# A fitted model's guesses for real and hypothetical materials

Calculations on Y2Pt3ZnPd4 [P-4m2] with ML-DFT (r2SCAN) yield an absorption of a small sphere in water (700 to 1350 nm) of 5.04 μm²/μm³.
Calculations on PtCo2 [Fd-3m] with ML-DFT (r2SCAN) yield an absorption of a small sphere in water (700 to 1350 nm) of 3.71 μm²/μm³.
Calculations on V3Ga3SiGeSe4 [P63/mmc] with ML-DFT (r2SCAN) yield an absorption of a small sphere in water (700 to 1350 nm) of 4.93 μm²/μm³.
With ML-DFT (r2SCAN), we obtain for Cu2F [P-3m1] an absorption of a small sphere in water (700 to 1350 nm) of 10.0 μm²/μm³.
With ML-DFT (r2SCAN), we obtain for MgGa4 [I4/mmm] an absorption of a small sphere in water (700 to 1350 nm) of 3.14 μm²/μm³.
Calculations on BaBe3Ni [Pm-3m] with ML-DFT (r2SCAN) yield an absorption of a small sphere in water (700 to 1350 nm) of 8.47 μm²/μm³.
Calculations on Y2Pu2TiVSi4 [Fmmm] with ML-DFT (r2SCAN) yield an absorption of a small sphere in water (700 to 1350 nm) of 4.82 μm²/μm³.
With ML-DFT (r2SCAN), we obtain for HfAg5 [F-43m] an absorption of a small sphere in water (700 to 1350 nm) of 4.42 μm²/μm³.
With ML-DFT (r2SCAN), we obtain for SrMg2Au10 [Fmmm] an absorption of a small sphere in water (700 to 1350 nm) of 3.12 μm²/μm³.
With ML-DFT (r2SCAN), we obtain for Ca2Ag7Zn [P-4m2] an absorption of a small sphere in water (700 to 1350 nm) of 2.80 μm²/μm³.
With ML-DFT (r2SCAN), we obtain for V6InAl [Pm-3] an absorption of a small sphere in water (700 to 1350 nm) of 4.09 μm²/μm³.
With ML-DFT (r2SCAN), we obtain for HfInGa2 [P-4m2] an absorption of a small sphere in water (700 to 1350 nm) of 5.33 μm²/μm³.